Estimates from a network trained on simulations for possibly hypothetical materials:

When amorphous Si79Y21 oxynitride with 30% N is calculated with ML-r2SCAN with HSE06's shift (remark: a learned potential made the glass; this method failed a lab check), the predicted Tauc gap is 5.10 eV.
When amorphous Al2O3–La2O3–SiO2 (51.7 mol% Al2O3, 20.7 mol% La2O3, 27.6 mol% SiO2) is calculated with an ML model of a learned potential, the density is 3.80 g/cm³.
When Au2 Ga3 Th1 (space group C2/m) is calculated with ML-r²SCAN, the bulk modulus is 107 GPa.
We ran ML-HSE on a chlorine vacancy in Br1 Cl1 Gd1 (space group P6_3mc) (remark: further charges may be stable) and found that its transition level above valence band (0/-1) is 1.36 eV.
We ran ML-r²SCAN on cobalt mercury thiocyanate (space group I-4) and found that its energy of formation is 0.20 eV/atom.
We ran ML-r2SCAN+U on iron(III) oxybromide (space group Pmn2_1) (T = 300 K) and found that its isotopically pure lattice thermal conductivity is 5.0 W/(m K).
We ran ML-r2SCAN with HSE06 band edges on substitutional carbon on the tellurium site in Ag3 Cs1 Te2 (space group C2/m) (optimal growth conditions for forming the defect) (remark: further charges may be stable) and found that its formation energy with Fermi level in mid gap is 5.36 eV.
We ran ML-r2SCAN+rVV10 on P6_3/mmc TiSe(10-10) on top of Cc BiScO3(010) (remark: this method failed a lab check) and found that its work of separation is 1.55 J/m².
When amorphous Ga18Ge11N71 (at.%) is calculated with ML-r2SCAN+rVV10 (remark: a learned potential made the glass), the density is 4.44 g/cm³.
We ran ML-r2SCAN, quasi-harmonic to first order on Au1 Ca1 Hg1 Mn1 Zn13 (space group P4/nmm) and found that its mean linear thermal expansion at 300 K by r2SCAN is 21.2 10⁻⁶/K.
When SrCaZr2O6 (space group Pc) is calculated with ML-G0W0 with spin-orbit coupling, the predicted band gap is 6.14 eV.
When Be11 S12 Zn2 (space group C2/c) is calculated with ML-HSE, the predicted band gap is 1.65 eV.
We ran ML-r²SCAN on hafnium dihydride (space group Fm-3m) and found that its phonon-limited resistivity at 300 K is 15.4 μΩ cm.
We ran ML-r²SCAN on Ag1 Ni1 Pd1 Ru1 (space group P4mm) and found that its plasma frequency is 5.32 eV.
We ran ML-GW (G0W0@r2SCAN) on H13C11SeO2 (space group Amm2) and found that its predicted band gap is 4.38 eV.
When the (101) surface of Ge5 I8 Mg10 N12 Sn5 (space group P2) is calculated with ML-r²SCAN, the ionization energy is 4.53 eV.
We ran ML-r2SCAN+U on a neutral tellurium vacancy in Mn1 O6 Pd1 Te1 (space group P-31c) (Te-rich conditions) and found that its defect formation energy is 7.89 eV.
When La1 Mg2 Sr1 (space group P4/mmm) is calculated with ML-r²SCAN, the plasma frequency is 3.07 eV.
We ran ML-r2SCAN on a learned potential's paths on Mn migration by the vacancy mechanism in MnNb4Te4 (space group P4/m) (path: the easiest) and found that its migration barrier is 1.58 eV.
We ran ML-r2SCAN+rVV10 on Bi4 Ca1 Cu4 Sr1 Te8 (space group Imm2) (remark: without LO-TO splitting) and found that its top optical phonon is 190 cm-1.
When the K(110)–SrSnO3(001) (orthorhombic perovskite structure) interface is calculated with ML-r2SCAN+rVV10 with HSE06 band edges, the electron barrier is -0.19 eV.
When the (041) surface of Ba2 In1 Ru5 (space group Pbam) is calculated with ML-r²SCAN, the adsorption energy of NH3 by r2SCAN is -0.80 eV.
We ran ML-r²SCAN on YB12 (space group Fm-3m) and found that its phonon-limited resistivity at 300 K is 8.7 μΩ cm.
When the (010) surface of Mg2CaSe6 (space group P21/c) is calculated with ML-r2SCAN+rVV10, the surface energy is 0.53 J/m2.
When the junction between ZnTe and Hg0.1875Zn0.4375Mg0.375Se on InP(110) is calculated with ML-HSE06 + spin-orbit coupling (remark: this method failed a lab check), the hole barrier from the first layer into the second is 1.18 eV.
When Cd1 N2 Ti1 (space group Pna2_1) is calculated with ML-HSE, the predicted band gap is 3.07 eV.
We ran ML-r²SCAN on F2 La1 S1 Se1 Y1 (space group P2) and found that its bulk modulus is 85 GPa.
We ran an ML model of a learned potential on amorphous SiO2–TiO2 (65 mol% SiO2, 35 mol% TiO2) and found that its density is 2.63 g/cm³.
We ran ML-r²SCAN on the amorphous SiO2/HfO2 interface modified by an oxide layer of 75 at.% Tb and 25 at.% Ga on a cation basis (remark: a learned potential made the glass; this method failed a lab check; the HfO2 is largely crystalline) and found that its threshold shift is -0.321 V.
When Ni12 Si6 Tc1 Zr4 (space group Im-3m) is calculated with ML-GGA-PBEsol, the shear modulus is 99 GPa.
We ran ML-r2SCAN+rVV10 with HSE06 band edges on a copper vacancy in Cd1 Cu2 Se1 Si1 Te3 (space group Cm) (remark: further charges may be stable) and found that its transition level above valence band (0/-1) is 0.03 eV.
When C11H10O2 (space group P2_1) is calculated with ML-r²SCAN, the static permittivity is 3.86.